Compound & Symmetry & Theory & Elastic constant (C33) [GPa] \\
\hline
MoGa$_{3}$YO$_{8}$ & No. 2 & ML-r2SCAN & 255 \\
Ni$_{3}$Al$_{4}$NbTi$_{4}$ & No. 166 & ML-r2SCAN & 260 \\
UTl$_{2}$GeS$_{4}$ & No. 10 & ML-r2SCAN+rVV10 & 73 \\
InRuMg$_{3}$ & No. 123 & ML-r2SCAN & 90 \\